A fitted model's guesses (not simulated directly)

orthorhombic Fe<sub>3</sub>Al<sub>2</sub>Si<sub>4</sub> (001) deposited on orthorhombic phosphorus (010)
functional: ML-r2SCAN+rVV10 with HSE06 band edges
remark: this method failed a lab check
n-type SBH: 0.33 eV

AgP<sub>2</sub>O<sub>6</sub> (Cmcm, no. 63)
functional: ML-r2SCAN
electron effective mass: 3.3 mₑ

Os(0001) on Ta2Si(101) (CuAl2 structure)
functional: ML-r2SCAN+rVV10
remark: this method failed a lab check
reversible work per unit area to separate the interface into two free surfaces: 5.27 J m-2

ZnSe/ZnSe0.5Te0.5 on ZnSe(001)
functional: ML-HSE06+SOC
remark: this method failed a lab check
valence band offset ΔE<sub>v</sub> (positive if lower in ZnSe<sub>0.5</sub>Te<sub>0.5</sub>): -0.77 eV

V<sub>7</sub>MnCa<sub>12</sub>O<sub>32</sub> (P1, no. 1)
functional: ML-r2SCANh
heat of formation: -3.04 eV/atom

Th2COTe (I-4m2)
functional: ML-r2SCAN
mean κ<sub>lat</sub> at 300 K with no phonon–isotope scattering (r2SCAN phonon BTE): 7.4 W m-1 K-1

Cr<sub>4</sub>As<sub>3</sub> (R-3m, no. 166), neutral arsenic-site vacancy, in the arsenic-rich limit
functional: ML-r2SCAN+rVV10
E<sub>form</sub>: 2.69 eV

AlCrVGe (F-43m, no. 216)
functional: ML-r2SCAN, quasi-harmonic to first order
r2SCAN-calculated average linear thermal expansivity at T = 300 K: 15.4 ppm/K

Na<sub>2</sub>SiAs<sub>2</sub> (Ibam, no. 72)
functional: ML-r2SCAN+rVV10
electron effective mass: 0.64 mₑ

AsMnTe2 (I-42d)
functional: ML-r2SCAN+rVV10
effective hole mass: 0.91 mₑ

amorphous Hf56Zr24Ti20 oxide
functional: ML-r2SCAN+rVV10
remark: a learned potential made the glass
formation energy: -3.64 eV/atom

largely disordered cadmium/a-HfSiO<sub>4</sub> stack
functional: ML-r2SCAN
remark: a learned potential made the glass; this method failed a lab check
effective work function (EWF): 4.12 eV

SnZn<sub>15</sub>FeCo<sub>15</sub> (Cm, no. 8)
functional: ML-r2SCAN
heat of formation: 0.01 eV/atom

barium tetragermanate-type BaSi<sub>4</sub>O<sub>9</sub> (P321, no. 150), lanthanum substituting for barium
functional: ML-r2SCAN with HSE06 band edges
remark: further charges may be stable
E(0/+) - E<sub>VBM</sub>: 5.09 eV

Ca(001) on SrF2(111) (fluorite structure)
functional: ML-r2SCAN+rVV10
remark: this method failed a lab check
reversible work per unit area to separate the interface into two free surfaces: 0.45 J m-2

junction between BaZr<sub>0.75</sub>Ti<sub>0.25</sub>O<sub>3</sub> and lead metastannate on PbSnO<sub>3</sub>(001)
functional: an ML model of a dielectric-dependent hybrid+SOC
remark: this method failed a lab check
conduction band offset ΔE<sub>c</sub> (positive if lower in BaZr<sub>0.75</sub>Ti<sub>0.25</sub>O<sub>3</sub>): -0.58 eV